Surrogate-model predictions

We ran surrogate HSE06 on B on Mo's site next to Cl on S's site in 2H-MoS2 in P63/mmc (remark: shallow levels aren't counted) and found that its transition level above valence band (0/-1) is 0.16 eV.
When P occupying one Si site paired with Ga occupying one Si site at nearest-neighbour distance in diamond cubic Si is calculated with ML-predicted HSE06, the binding energy (positive if they attract) (between neutral defects) is 1.93 eV.
When F on O's site next to Sr on Be's site in wurtzite BeO in P63mc is calculated with ML-predicted HSE06, the fixed-charge binding energy (q = -1) is 2.26 eV.
We ran ML-estimated HSE06 on a nearest-neighbor pair of niobium substituting for hafnium and substitutional niobium on the hafnium sublattice in baddeleyite-type HfO2 and found that its energy gain upon Nb_Hf(-1) + Nb_Hf(-1) → Nb_Hf–Nb_Hf(-2) is -0.09 eV.
We ran estimated HSE06 on the Be_In-Zn_In pair in bixbyite In2O3 (remark: shallow levels aren't counted) and found that its ε(0/-1) referenced to the valence band edge is 1.6 eV.
We ran ML-estimated HSE06 on Fe occupying one Ga site as a nearest neighbour of the Si-on-Ga substitution in β-Ga2O3 and found that its binding energy of the pair in charge state +2 is -0.23 eV.
When the nearest-neighbour pair of substitutional Se on the O site and Ca substituting for Zr in monoclinic ZrO2 is calculated with ML-estimated HSE06 (remark: shallow levels aren't counted), the +2/0 level, VBM-referenced is 1.52 eV.
We ran ML-HSE06 on substitutional germanium on the carbon sublattice paired with an oxygen atom occupying a carbon site in beta-SiC (remark: shallow levels aren't counted) and found that its E(+2/+1) − E_VBM is 1.73 eV.
We ran ML-HSE06 on scandium substituting for zirconium next to an extra, interstitial copper atom in HfZrO4 in Pc (an ordered alloy) and found that its neutral binding energy is 4.67 eV.
We ran ML-HSE06 on a complex of titanium on the lanthanum site and the oxygen vacancy in hexagonal La2O3 (remark: shallow levels aren't counted) and found that its transition level above valence band (+2/+1) is 3.88 eV.
When Ni atom at an interstitial site in the +1 charge state in ZnO (wurtzite) is calculated with ML-estimated HSE06, the migration energy is 0.44 eV.
We ran ML-estimated HSE06 on Cd on W's site next to interstitial Cl in 2H-WSe2 in P63/mmc (remark: shallow levels aren't counted) and found that its -1/-2 level relative to the VBM is 1.17 eV.
We ran surrogate HSE06 on one H atom in an interstitial position next to Se occupying one O site in alpha-quartz SiO2 in P3221 (remark: shallow levels aren't counted) and found that its +2/+1 level relative to the VBM is 0.22 eV.
When the nearest-neighbour pair of the Na interstitial and the Ge-on-In substitution in InGaZnO4 in P2/m (an ordered alloy) is calculated with ML-estimated HSE06, the E_B (neutral) is -0.23 eV.
When Ge migration by the interstitial mechanism in ZnS in F-43m (zinc-blende, charge +2) is calculated with ML-estimated HSE06, the energy barrier for diffusion (excluding formation) is 0.9 eV.
We ran ML-estimated HSE06 on Ti on the Si site next to a N atom at an interstitial site in β-Si3N4 and found that its binding energy of the pair in charge state 0 is 0.82 eV.
We ran ML-predicted HSE06 on the nearest-neighbour pair of substitutional Zn on the Ge site and Ba at a site normally held by Ge in α-quartz GeO2 (remark: shallow levels aren't counted) and found that its ε(-2/-3) referenced to the valence band edge is 3.86 eV.
We ran ML-predicted r2SCAN on the Ru_Si-V_Si pair in orthorhombic NiSi and found that its long-range migration barrier is 1.92 eV.
We ran surrogate HSE06 on a complex of Nb on the Cu site and a C_i interstitial in Cu2O in Pn-3m and found that its pair binding energy (Nb_Cu(+1) + C_i(0) → Nb_Cu–C_i(+1)) is 1.75 eV.
We ran ML-estimated HSE06 on a single Ti atom replacing Si and an interstitial N atom on neighbouring sites in orthorhombic Si2N2O and found that its defect-pair binding energy for Ti_Si(0) + N_i(0) → Ti_Si–N_i(0) is 0.52 eV.
When a C atom occupying an O site next to Ti substituting for Y in C-type Y2O3 is calculated with estimated HSE06 (remark: shallow levels aren't counted), the ε(0/-1) − E_V is 3.55 eV.
We ran ML-predicted HSE06 on an As_N substitution paired with Zr at a Ga site in wurtzite GaN in P63mc and found that its binding energy evaluated at the valence band's top is -0.52 eV.
When the Y_Ga-Zn_Ga pair in In0.5Ga0.5As, with In and Ga in alternate (001) planes (the real alloy is mostly random) is calculated with ML-predicted HSE06 (remark: shallow levels aren't counted), the transition level for 0/-1 relative to the VBM is 0.05 eV.
When vanadium migration by the interstitial mechanism in CdTe in F-43m (zinc-blende, charge +1) is calculated with surrogate r2SCAN, the migration barrier is 0.73 eV.